Machine-learning estimates, not calculations

crystal, symmetry, system, theory, remark, result
4H-SiC, P63mc, interstitial Cl next to the B_C substitutional defect, estimated HSE06, -, binding energy (positive if they attract) (B_C(0) + Cl_i(+1) → B_C–Cl_i(+1)) 1.51 eV
β-Ga2O3, -, nearest-neighbour pair of interstitial Ga and P at a site normally held by Ga, surrogate HSE06, shallow levels aren't counted, +3/+1 charge-state transition energy above the VBM 3.44 eV